Surrogate-model predictions

[ML-r²SCAN+rVV10] Cmcm NiB(111) on P63/mmc RhTe(10-10): separation work = 0.82 J m⁻²